Crystal; Space group; Method; Result
KNbGeB4O10; Imm2; ML-DFT-r2SCAN; bulk modulus 50.0 GPa
Sr3CeNp2N6; C2/m; ML-DFT-r2SCAN; formation energy -1.40 eV/atom